# A fitted model's guesses for possibly hypothetical materials (not first-principles results)

Formula & Symmetry & System & Functional & Result \\
\hline
HfZnAsN & R-3m, #166 & - & ML-r2SCAN meta-GGA & shear modulus 54 GPa \\
Cs2RuO3(SeO3) & Pnma & (001) surface & ML-r2SCAN meta-GGA & E$_{vac}$ − E$_{VBM}$ 4.47 eV \\